Estimates only: a machine-learned model predicted what each named method would give, and no value below is a calculation or measurement. Some random noise has been added.

We consider molybdenum at a site normally held by W as a nearest neighbour of substitutional titanium on the W site in monolayer WS2 (remark: all defects neutral), for which the ML-estimated HSE06 pair binding energy is 1.0 eV.
Result for O_C–Te_C in zinc-blende SiC, ML-estimated HSE06 level, binding energy Eb (energy released on pairing) for neutral pair from neutral constituents: 1.7 eV.
We report the ML-estimated HSE06 complex binding energy (sum of the two neutral formation energies minus that of the neutral pair) for a defect pair in monolayer MoTe2 with titanium occupying one Te site next to the Te vacancy as about 0.7 eV.
ML-estimated HSE06 predicts the binding energy (positive if they attract) (between neutral defects) for an O–Ti defect pair (O$_\text{Se}$–Ti$_\text{i}$) in 2H-tungsten diselenide (P6$_{3}$/mmc) to be 1.53 eV.
Question: For a substitutional tantalum impurity at the zinc site next to a substitutional phosphorus impurity at the sulfur site in cubic zinc sulphide, what is the binding energy for neutral pair from neutral constituents (positive if bound) in ML-estimated HSE06? Answer: 3.72 eV.
For a single lithium adatom with an added sulfur atom on top of the layer as its nearest neighbour in monolayer MoSe2, the defect binding energy (pair and separate parts all uncharged, positive means bound) expected from ML-estimated HSE06 is 1.51 eV.
The predicted binding energy of the complex (positive means attraction) for neutral defects for a complex of P on the O site and a C interstitial defect in quartz-type germanium dioxide, using ML-estimated HSE06, is about 2.4 eV.
We report the ML-estimated HSE06 E_bind (energy released on pairing) for neutral defects for a silver interstitial defect next to a chlorine interstitial defect (Ag_i–Cl_i) in cubic ZnS as 3.1 eV.
Note that the ML-estimated HSE06 complex binding energy (neutral pair from neutral constituents, energy cost of separating the pair) for N on S's site next to Si on S's site in 2H-WS2 (P63/mmc) is 0.24 eV.
Our ML-estimated HSE06 estimate of the binding energy (positive if they attract) (between neutral defects) for C on Te's site next to interstitial C in zinc-blende CdTe (F-43m) is about 4.65 eV.
